Surrogate-model predictions for real and hypothetical materials (not first-principles results).

We ran an ML model of the study of adsorption in HSE06+D4 (starting from r2SCAN's structures) on the (001) surface of YNiC2 (P4/nmm) and found that its adsorption energy of F by HSE06+D4 is -2.22 eV.
We ran ML-RPBE on the Ba2Ru2O7(111) surface (Fd-3m) and found that its adsorption energy of C by RPBE is 2.87 eV.
When the (110) surface of Rh3Ga5O12 (Ia-3d) is calculated with ML-RPBE, the adsorption energy of CH3 by RPBE is -0.11 eV.
We ran ML-RPBE on the YZn11Ge(001) surface (C2/m) and found that its adsorption energy of H by RPBE is 0.09 eV.
When the YbCuZn2(001) surface (Cmcm) is calculated with an ML model of the study of adsorption in HSE06 (starting from r2SCAN's structures), the adsorption energy of CO by HSE06 is -1.06 eV.
When the (100) surface of KY10Sn2Bi2Te8 (P4mm) is calculated with ML-DFT-r2SCAN, the adsorption energy of H by r2SCAN is -0.30 eV.
When the Ti2Ta2Rh(105) surface (I4/mmm) is calculated with ML-RPBE, the adsorption energy of Cl by RPBE is -2.37 eV.
When the (101) surface of V2Ni9Ag (P4/mmm) is calculated with ML-RPBE, the adsorption energy of H by RPBE is -0.65 eV.
We ran an ML model of the study of adsorption in HSE06+D4 (starting from r2SCAN's structures) on the (001) surface of MgMnCo (P4mm) and found that its adsorption energy of H by HSE06+D4 is -0.38 eV.
We ran ML-DFT-r2SCAN on the (10-14) surface of ScNiO3 (R-3c) and found that its adsorption energy of H2O by r2SCAN is -1.10 eV.
When the GaNbO4(10-13) surface (P-3m1) is calculated with an ML model of the study of adsorption in HSE06 (starting from r2SCAN's structures), the adsorption energy of OH by HSE06 is 2.07 eV.
We ran ML-RPBE on the (021) surface of PtAu3 (Pmmn) and found that its adsorption energy of OH by RPBE is 1.13 eV.
When the Co3ZnSi(100) surface (Pm-3m) is calculated with an ML model of the study of adsorption in HSE06+D4 (starting from r2SCAN+rVV10's structures), the adsorption energy of H by HSE06+D4 is -0.81 eV.
We ran an ML model of the study of adsorption in HSE06 (starting from r2SCAN's structures) on the Y5C3As(110) surface (Pbam) and found that its adsorption energy of H by HSE06 is -1.19 eV.
When the (114) surface of ZrTi2Mg4 (I4/mmm) is calculated with ML-RPBE, the adsorption energy of H by RPBE is -0.85 eV.
When the (131) surface of LaAlGe2 (Cmcm) is calculated with ML-DFT-r2SCAN, the adsorption energy of Cl by r2SCAN is -1.96 eV.
When the (001) surface of TiVAs (P4/nmm) is calculated with an ML model of the study of adsorption in HSE06 (starting from r2SCAN's structures), the adsorption energy of H by HSE06 is 0.04 eV.
When the Y6Mg5Ge(131) surface (Cmmm) is calculated with an ML model of the study of adsorption in HSE06 (starting from r2SCAN's structures), the adsorption energy of CO by HSE06 is -2.45 eV.
When the CuBa4ScS6(100) surface (P21) is calculated with an ML model of the study of adsorption in HSE06+D4 (starting from r2SCAN's structures), the adsorption energy of OH by HSE06+D4 is 0.12 eV.
We ran ML-DFT-r2SCAN on the (331) surface of LiPd2Bi (Fm-3m) and found that its adsorption energy of Cl by r2SCAN is -1.57 eV.
We ran an ML model of the study of adsorption in HSE06 (starting from r2SCAN's structures) on the ZrOsAs(210) surface (Pnma) and found that its adsorption energy of H by HSE06 is -0.96 eV.
We ran an ML model of the study of adsorption in HSE06 (starting from r2SCAN's structures) on the AlTa4S8(100) surface (F-43m) and found that its adsorption energy of OH by HSE06 is -0.51 eV.
When the (10-10) surface of LaMgAl3Au (P6/mmm) is calculated with ML-DFT-r2SCAN, the adsorption energy of F by r2SCAN is -2.52 eV.
We ran ML-RPBE on the Cu19Sc16(01-1) surface (P1) and found that its adsorption energy of CO by RPBE is -2.29 eV.
When the (130) surface of Zr3CN (Cmcm) is calculated with an ML model of the study of adsorption in HSE06+D4 (starting from r2SCAN's structures), the adsorption energy of H by HSE06+D4 is -1.58 eV.
When the Ac5SiTe4(001) surface (I4/m) is calculated with ML-RPBE, the adsorption energy of H by RPBE is -0.10 eV.
When the Heusler Ni2ZrSn(110) surface is calculated with ML-RPBE, the adsorption energy of H by RPBE is -0.72 eV.
We ran ML-RPBE on the BaZn3O4(211) surface (Pmc21) and found that its adsorption energy of S by RPBE is 0.26 eV.
We ran ML-RPBE on the AlIn2GaTe2O12(20-1) surface (C2/m) and found that its adsorption energy of OH by RPBE is 1.52 eV.
When the (101) surface of CaPt2Zn3 (C2/m) is calculated with an ML model of the study of adsorption in HSE06+D4 (starting from r2SCAN's structures), the adsorption energy of Cl by HSE06+D4 is -1.88 eV.
We ran an ML model of the study of adsorption in HSE06+D4 (starting from r2SCAN's structures) on the PtRhAs2(110) surface (Pmc21) and found that its adsorption energy of CO by HSE06+D4 is -1.32 eV.
We ran ML-DFT-r2SCAN on the Ba2Ta2O7(001) surface (Imma) and found that its adsorption energy of H2O by r2SCAN is -0.88 eV.